A fitted model's guesses (not first-principles results).

formula & theory & remark & conduction-band offset (second layer minus the first layer) [eV] \\
\hline
junction between SrSn$_{0.75}$Zr$_{0.25}$O$_3$ and LaSc$_{0.75}$Al$_{0.25}$O$_3$ on PbHfO$_3$(001) & an ML model of a dielectric-dependent hybrid with spin–orbit coupling & this method failed a lab check & 1.51 \\
LaGaO3/K0.5Ag0.5Ta0.75Sb0.25O3 on PbTiO3(001) & an ML model of a dielectric-dependent hybrid with spin–orbit coupling & this method failed a lab check & -1.79 \\
junction between NaTaO$_3$ and Pb$_{0.5}$Ba$_{0.5}$TiO$_3$ on Ba$_{0.5}$Pb$_{0.5}$Sn$_{0.5}$Ti$_{0.5}$O$_3$(001) & an ML model of a dielectric-dependent hybrid with spin–orbit coupling & this method failed a lab check & -0.60 \\
junction between SrSnO$_3$ and Ca$_{0.5}$Sr$_{0.5}$SnO$_3$ on BaTiO$_3$(001) & an ML model of a dielectric-dependent hybrid with spin–orbit coupling & this method failed a lab check & 0.14 \\
PbSn0.5Ti0.5O3/PbTi0.25Ge0.75O3 on NaSbO3(001) & an ML model of a dielectric-dependent hybrid with spin–orbit coupling & this method failed a lab check & -0.28 \\
junction between PbGe$_{0.75}$Ti$_{0.25}$O$_3$ and Bi$_{0.5}$La$_{0.5}$AlO$_3$ on LaAl$_{0.75}$Sc$_{0.25}$O$_3$(001) & an ML model of a dielectric-dependent hybrid with spin–orbit coupling & this method failed a lab check & 0.77 \\
junction between β-AlGaO$_3$ and β-Ga$_2$O$_3$ on β-Al$_{0.75}$Ga$_{1.25}$O$_3$(010) & an ML model of a dielectric-dependent hybrid with spin–orbit coupling & this method failed a lab check & -1.14 \\
junction between BaTiO$_3$ and SrTi$_{0.5}$Hf$_{0.5}$O$_3$ on AgTaO$_3$(001) & an ML model of a dielectric-dependent hybrid with spin–orbit coupling & this method failed a lab check & 0.99 \\
BaZr0.25Ti0.75O3/LaAlO3 on LSAT(001) & an ML model of a dielectric-dependent hybrid with spin–orbit coupling & this method failed a lab check & 1.98 \\
BiAl0.75Sc0.25O3/KNb0.75Sb0.25O3 on La0.5Y0.5ScO3(001) & an ML model of a dielectric-dependent hybrid with spin–orbit coupling & this method failed a lab check & -0.53 \\
junction between KNbO$_3$ and AgTaO$_3$ on LaScO$_3$(001) & an ML model of a dielectric-dependent hybrid with spin–orbit coupling & this method failed a lab check & 0.76 \\
junction between PbSnO$_3$ and SrSn$_{0.25}$Zr$_{0.75}$O$_3$ on NdGaO$_3$(001) & an ML model of a dielectric-dependent hybrid with spin–orbit coupling & this method failed a lab check & 2.16 \\